# Surrogate-model predictions for possibly hypothetical materials

Calculations on Sr5MnBr12 (strontium manganese bromide) in C2/m, No. 12 with ML-r2SCAN+U+rVV10 shifted to the HSE06 gap yield a refractive index n (λ → ∞) of 1.76.

With ML-r2SCAN+rVV10 shifted to the HSE06 gap, we obtain for BS4SrY in P21/m, No. 11 a refractive index n (λ → ∞) of 2.35.

Calculations on YLiS2 (yttrium lithium sulfide) in Imma, No. 74 with ML-r2SCAN shifted to the HSE06 gap yield a refractive index n (λ → ∞) of 2.32.

Calculations on FKMnNb2O6 in Immm, No. 71 with ML-r2SCAN shifted to the HSE06 gap yield a refractive index n (λ → ∞) of 1.98.